Estimates, from a fitted model

Table. ML-estimated band gap [eV].
Ba6Cs4Sb3As3S17 is 2.44
AgAl0.8In0.2Se2 is 2.29
Hg7.5P4Cl5.8Br0.2 is 2.13
Sc2InSe4Br is 1.57
CuAlS0.1O1.9 is 3.27
CuSbP2Se6 is 1.42
Ga3S1.26Se1.74 is 2.27
F12B6I17 is 2.69